Approximate values from a learned model (not calculations):

NiAu₆Ge₂ (space group C2/m); ML-DFT-r2SCAN; electronic density of states at the Fermi level N(E_F) 0.340 per eV per atom
Sc4PdAl12 (space group Im-3m); ML-DFT-r2SCAN; electronic density of states at the Fermi level N(E_F) 0.255 per eV per atom
Ge₄NiSn (space group P4/mcc); ML-DFT-r2SCAN; electronic density of states at the Fermi level N(E_F) 0.376 per eV per atom
Tm₅S₇ (space group C2/m); ML-r2SCAN+rVV10; electronic density of states at the Fermi level N(E_F) 0.106 per eV per atom
MoSn₂Se₄ (space group Pbam); ML-DFT-r2SCAN; electronic density of states at the Fermi level N(E_F) 0.258 per eV per atom
CaSn₇ (space group Fm3̄m); ML-DFT-r2SCAN; electronic density of states at the Fermi level N(E_F) 0.345 per eV per atom
La₃In₃Ga (space group C2/m); ML-DFT-r2SCAN; electronic density of states at the Fermi level N(E_F) 0.545 per eV per atom
Ca6MgAg5 (space group Cmmm); ML-DFT-r2SCAN; electronic density of states at the Fermi level N(E_F) 0.80 per eV per atom
CoNiGa₈ (space group I4/mmm); ML-DFT-r2SCAN; electronic density of states at the Fermi level N(E_F) 0.333 per eV per atom
CaSc₅Ge₃ (space group P6₃/mcm); ML-DFT-r2SCAN; electronic density of states at the Fermi level N(E_F) 0.563 per eV per atom
Nb₂NiS₅ (space group C2/m); ML-DFT-r2SCAN; electronic density of states at the Fermi level N(E_F) 0.187 per eV per atom
La₂AgZn₃In₄ (space group P4̄m2); ML-DFT-r2SCAN; electronic density of states at the Fermi level N(E_F) 0.360 per eV per atom
gadolinium nitride (GdN) (space group Fm3̄m); ML-r2SCAN+rVV10; electronic density of states at the Fermi level N(E_F) 0.0170 per eV per atom
La₂Ir₃PtSc₄ (space group P4̄m2); ML-DFT-r2SCAN; electronic density of states at the Fermi level N(E_F) 0.669 per eV per atom
Y4HfCd5 (space group P4/mmm); ML-DFT-r2SCAN; electronic density of states at the Fermi level N(E_F) 0.703 per eV per atom
Nb₂Mn₃Ir (space group C2/m); ML-DFT-r2SCAN; electronic density of states at the Fermi level N(E_F) 0.87 per eV per atom